Estimates, from a fitted model

The ML-estimated enthalpy of formation from the elements of ScC is on the order of -0.74 eV/atom.